Estimates for ideal, clean interfaces

AgLaOS(102) on an AgAlSe2(101) substrate by surrogate r2SCAN+rVV10 → work of separation 0.7 J/m²
interface between Na(110) and GaN(11−20) by surrogate r2SCAN+rVV10 (remark: this method failed its lab check) → work of separation 1 J/m²
body-centered cubic W(100) on an YI3(0001) substrate by surrogate r2SCAN+rVV10 (remark: this method failed a lab check: work of separation) → work of separation 0.7 J/m²
NiTe2(0001) on an Au(100) substrate by surrogate r2SCAN+rVV10 → work of separation 1.3 J/m²
TiSb2(112) on a ScRh3(111) substrate by surrogate r2SCAN+rVV10 → work of separation 3.2 J/m²
Na2HgO2(110) on a KMgF3(110) substrate by surrogate r2SCAN+rVV10 → work of separation 0.5 J/m²
AgGaSe2(101) on an AlInP2(100) [zincblende (110)] substrate by surrogate r2SCAN+rVV10 → work of separation 0.8 J/m²
P41212 SiO2(100) on P42/nmc ZrO2(100) by surrogate r2SCAN+rVV10 → work of separation 2.8 J/m²
Zr5Al3C(10-10) on a Pa(110) substrate by surrogate r2SCAN+rVV10 → work of separation 3 J/m²
Mo(110) on LaInO3(010) (orthorhombic perovskite structure) by surrogate r2SCAN+rVV10 (remark: this method failed a lab check: a work of adhesion's change between two substrates) → work of separation 2.9 J/m²
Im-3m W(100) on I4/mcm TlInTe2(211) by surrogate r2SCAN+rVV10 (remark: this method failed a lab check: work of separation) → work of separation 2.5 J/m²
TaN(10-10) [P-62m] on a Pt2Ge(10-10) substrate by surrogate r2SCAN+rVV10 → work of separation 3.6 J/m²
YPt3(100) on a SrSnO3(010) substrate by surrogate r2SCAN+rVV10 (remark: this method failed a lab check: work of separation) → work of separation 3.6 J/m²
CoAl(110) on NiSi2(111) (fluorite structure) by surrogate r2SCAN+rVV10 (remark: this method has passed no lab check, and failed one on pairs that react) → work of separation 3.1 J/m²
Fd-3m Bi2Ru2O7(111) on P-3m1 Ag2F(01-11) by surrogate r2SCAN+rVV10 → work of separation 1.3 J/m²
interface between CuPd(110) and MoO3(100) by surrogate r2SCAN+rVV10 (remark: this method failed a lab check: a work of adhesion's change between two substrates) → work of separation 0.9 J/m²
ScSe(100) on a Cu2ZnSnS4(001) substrate by surrogate r2SCAN+rVV10 (remark: this method failed a lab check: work of separation) → work of separation 1.6 J/m²
Ta3AlC2(0001) on a CdSiAs2(110) substrate by surrogate r2SCAN+rVV10 (remark: this method failed a lab check: work of separation) → work of separation 2.9 J/m²
Sr3Ti2O7(001) on a NaTmS2(10-14) substrate by surrogate r2SCAN+rVV10 → work of separation 1.3 J/m²
LaPb3(110) on an InTaO4(010) substrate by surrogate r2SCAN+rVV10 (remark: this method failed a lab check: work of separation) → work of separation 1.5 J/m²
interface between V(110) and Ti2N(101) by surrogate r2SCAN+rVV10 (remark: this method has passed no lab check, and failed one on pairs that react) → work of separation 4 J/m²
interface between Rh(001) and TaN-ended Ta2N(−12−11) by surrogate r2SCAN+rVV10 (remark: this method has passed no lab check, and failed one on pairs that react) → work of separation 5.7 J/m²
GeSe(100) on a PbSe(111) substrate by surrogate r2SCAN+rVV10 → work of separation 0.4 J/m²
Nb(100) on an Ir(100) substrate by surrogate r2SCAN+rVV10 → work of separation 5.9 J/m²